Calculated results with some random noise added

{"formula": "2H-molybdenum disulfide", "case": "nearest-neighbor v(S)–Re(Mo) pair", "xc": "approximate HSE", "remark": "the donor level of Re_Mo is probably too deep", "binding energy for (Re(Mo)-v(S))¹⁻ from Re(Mo)⁰ + v(S)¹⁻ (positive = bound) [eV]": 0.68}
{"formula": "α-alumina", "sg": "R3̄c", "case": "nearest-neighbor Si(Al)–C(Al) pair", "xc": "approximate HSE", "remark": "C_Al–Si_Al(-3) has rearranged away from the named sites; the host may rearrange around C_Al–Si_Al(-3); the host may rearrange around C_Al(-3)", "binding energy for (C(Al)-Si(Al))³⁻ from C(Al)³⁻ + Si(Al)⁰ (positive = bound) [eV]": 3.49}
{"formula": "monoclinic HZO (HfZrO₄)", "sg": "Pc", "case": "nearest-neighbor Y(Hf)–Mg(Hf) pair, an ordered alloy", "xc": "approximate HSE", "remark": "Mg_Hf–Y_Hf(-3) can rearrange into a lower defect; Mg_Hf–Y_Hf can rearrange into a lower defect", "binding energy for E_F = E_v + E_g/2 (positive = bound) [eV]": -0.08}
{"formula": "monoclinic hafnium oxide", "case": "nearest-neighbor Cuᵢ–N(O) pair", "xc": "approximate HSE", "remark": "the host may rearrange around N_O–Cu_i(-2)", "binding energy for (N(O)-Cuᵢ)²⁻ from N(O)¹⁻ + Cuᵢ¹⁻ (positive = bound) [eV]": 0.14}
{"formula": "CuAu-I ordered InGaAs₂", "sg": "P4̄m2", "case": "nearest-neighbor Zn(Ga)–Si(In) pair, an ordered alloy", "xc": "approximate HSE", "binding energy for (Si(In)-Zn(Ga))⁰ from Si(In)¹⁺ + Zn(Ga)¹⁻ (positive = bound) [eV]": 0.07}
{"formula": "diamond cubic Si", "sg": "Fd-3m", "case": "Se on Si's site next to Te on Si's site", "xc": "approximate HSE", "binding energy for neutral defects (positive = bound) [eV]": 1.64}
{"formula": "4H-SiC", "sg": "P63mc", "case": "B on Si's site next to Be on Si's site", "xc": "approximate HSE", "binding energy for (B(Si)-Be(Si))³⁻ from B(Si)¹⁻ + Be(Si)²⁻ (positive = bound) [eV]": -1.16}
{"formula": "monoclinic ZrO2", "sg": "P21/c", "case": "Ti on Zr's site next to interstitial O", "xc": "approximate HSE", "binding energy for (Ti(Zr)-Oᵢ)²⁺ from Ti(Zr)⁰ + Oᵢ²⁺ (positive = bound) [eV]": 0.13}
{"formula": "beta-Ga2O3", "sg": "C2/m", "case": "In on Ga's site next to Si on Ga's site", "xc": "approximate HSE", "binding energy for neutral defects (positive = bound) [eV]": -0.24}
{"formula": "gallium nitride (GaN)", "case": "nearest-neighbor Sn(Ga)–Li(Ga) pair", "xc": "approximate HSE", "binding energy for (Li(Ga)-Sn(Ga))⁰ from Li(Ga)¹⁻ + Sn(Ga)¹⁺ (positive = bound) [eV]": 0.76}
{"formula": "magnesium oxide (MgO)", "case": "nearest-neighbor Li(Mg)–Li(Mg) pair", "xc": "approximate HSE", "binding energy for (Li(Mg)-Li(Mg))¹⁻ from Li(Mg)¹⁻ + Li(Mg)⁰ (positive = bound) [eV]": -0.24}
{"formula": "BN", "sg": "F-43m", "case": "C on B's site next to interstitial H", "xc": "approximate HSE", "binding energy for neutral defects (positive = bound) [eV]": 4.5}
{"formula": "germanium (Ge)", "case": "nearest-neighbor Hᵢ–Al(Ge) pair", "xc": "approximate HSE", "binding energy for p-type limit, E_F = E_v (positive = bound) [eV]": 0.95}
{"formula": "tetragonal rutile tin dioxide", "case": "nearest-neighbor Hᵢ–Ga(Sn) pair", "xc": "approximate HSE", "binding energy for (Ga(Sn)-Hᵢ)⁰ from Ga(Sn)¹⁻ + Hᵢ¹⁺ (positive = bound) [eV]": 0.91}
{"formula": "C", "sg": "Fd-3m", "case": "Mg on C's site next to O on C's site", "xc": "approximate HSE", "binding energy for E_F = E_v + E_g/2 (positive = bound) [eV]": 5.36}
{"formula": "rutile TiO2", "sg": "P42/mnm", "case": "Ga on Ti's site next to a vacancy of O", "xc": "approximate HSE", "remark": "sensitive to the host's soft mode", "binding energy for (Ga(Ti)-v(O))⁰ from Ga(Ti)¹⁻ + v(O)¹⁺ (positive = bound) [eV]": 0.5}
{"formula": "tetragonal tin monoxide", "case": "nearest-neighbor v(O)–Ga(Sn) pair", "xc": "approximate HSE", "binding energy for (Ga(Sn)-v(O))¹⁻ from Ga(Sn)¹⁻ + v(O)⁰ (positive = bound) [eV]": 0.47}
{"formula": "monoclinic IGZO (InGaZnO₄)", "sg": "P2/m", "case": "nearest-neighbor W(In)–Mg(Zn) pair, an ordered alloy", "xc": "approximate HSE", "binding energy for neutral defects (positive = bound) [eV]": -0.02}
{"formula": "β-silicon nitride", "sg": "P6₃/m", "case": "nearest-neighbor O(N)–C(Si) pair", "xc": "approximate HSE", "remark": "some electrons of C_Si–O_N(-3) may be the host's own; the host may rearrange around O_N(-1)", "binding energy for (C(Si)-O(N))³⁻ from C(Si)²⁻ + O(N)¹⁻ (positive = bound) [eV]": 1.71}
{"formula": "fluorite calcium fluoride", "case": "nearest-neighbor Y(Ca)–Y(Ca) pair", "xc": "approximate HSE", "remark": "the host may rearrange around Y_Ca–Y_Ca(0); the host may rearrange around Y_Ca(-1)", "binding energy for (Y(Ca)-Y(Ca))⁰ from Y(Ca)¹⁻ + Y(Ca)¹⁺ (positive = bound) [eV]": 0.89}
{"formula": "cubic yttrium oxide", "case": "nearest-neighbor v(Y)–Hf(Y) pair", "xc": "approximate HSE", "remark": "the host may rearrange around Hf_Y–v_Y(+2); the host may rearrange around v_Y(+2); a lower state of v_Y(+2) may be missing", "binding energy for Fermi level at the host's own trapped hole's level (positive = bound) [eV]": -0.57}
{"formula": "hexagonal lanthanum oxide", "sg": "P3̄m1", "case": "nearest-neighbor Si(La)–Ge(La) pair", "xc": "approximate HSE", "binding energy for (Ge(La)-Si(La))²⁻ from Ge(La)³⁻ + Si(La)¹⁺ (positive = bound) [eV]": 0.91}
{"formula": "α-quartz silica", "case": "nearest-neighbor Cuᵢ–Sn(Si) pair", "xc": "approximate HSE", "binding energy for (Sn(Si)-Cuᵢ)¹⁺ from Sn(Si)⁰ + Cuᵢ¹⁺ (positive = bound) [eV]": 0.3}
{"formula": "rutile germanium dioxide", "sg": "P4₂/mnm", "case": "nearest-neighbor Si(Ge)–F(O) pair", "xc": "approximate HSE", "binding energy for n-type limit, E_F = E_c (positive = bound) [eV]": 0}